Task: estimate the ML-r2SCAN+rVV10 with HSE06 band edges result for a film of PbTi3O7(101) on AlGa3N4(010) [wurtzite (11-20)].
Answer: VBO (PbTi3O7 − AlGa3N4) -0.49 eV

Q: What does ML-r2SCAN+rVV10 with HSE06 band edges give for Ni on Cd's site in CdSiAs2 [I-42d] (in the growth that favours it most) (remark: further charges may be stable)?
A: The formation energy with the Fermi level at midgap is 1.19 eV.

Task: estimate the ML-r2SCAN+rVV10 result for monoclinic CaRh4Bi2 [P21/c, No. 14].
Answer: plasma frequency 2.29 eV

Q: What does ML-DFT-PBEsol give for ScHf2O3 [P-3m1]?
A: The bulk modulus B is 203 GPa.

Task: estimate the ML-r2SCAN+rVV10 result for amorphous Ta44Ti43Nb8Ba5 oxide (remark: a learned potential made the glass).
Answer: ΔEf -3.15 eV/atom

Task: estimate the ML-DFT-r2SCAN result for monoclinic Eu(OH)Cl [C2/m, No. 12].
Answer: effective mass of electrons 0.44 m0

Task: estimate the ML-r2SCAN+rVV10 result for zinc fluoride (100) covered by chromium(110) (remark: this method failed a lab check).
Answer: work of interfacial separation per unit area 1.73 J/m2

Task: estimate the ML-DFT-r2SCAN result for a-(SiO2)0.611(Al2O3)0.111(MgO)0.2(SrO)0.078 (remark: a learned potential made the glass).
Answer: formation energy E_f -3.00 eV/atom